Within ML-r2SCAN with HSE06's shift, a-B2O3–La2O3 (51 mol% B2O3, 49 mol% La2O3) (remark: a learned potential made the glass; this method failed a lab check) is found to have a predicted optical gap E_opt from Tauc extrapolation of 6.09 eV. Within ML-r2SCAN with HSE06's shift, a-Y0.84B0.16O1.04N0.31 (remark: a learned potential made the glass; this method failed a lab check) is found to have a predicted optical gap E_opt from Tauc extrapolation of 3.72 eV. Within ML-r2SCAN with HSE06's shift, a-Nb7Se93 (at.%) (remark: a learned potential made the glass; this method failed a lab check) is found to have a predicted optical gap E_opt from Tauc extrapolation of 1.36 eV. a-GeO2–Y2O3–Al2O3 (57.1 mol% GeO2, 22.1 mol% Y2O3, 20.7 mol% Al2O3) was studied in ML-r2SCAN with HSE06's shift (remark: a learned potential made the glass; this method failed a lab check), where its predicted optical gap E_opt from Tauc extrapolation equals 4.95 eV.